Learned estimates of DFT results for known or invented materials (not first-principles results)

Calculations on monoclinic Sr3Mg7Pt4 intermetallic [C2/m, no. 12] with ML-GGA-PBEsol yield a shear modulus of 25.0 GPa.
Calculations on Ba2Ca3F10 [C2/m] with ML-r²SCAN yield a shear modulus of 31.0 GPa.
Calculations on Y4Ni3Ge [Pmm2] with ML-r²SCAN yield a shear modulus of 26.1 GPa.
Calculations on monoclinic bismuth indium aluminum telluride (BiInAl2Te6) [C2/c, no. 15] with ML-r²SCAN yield a shear modulus of 10.7 GPa.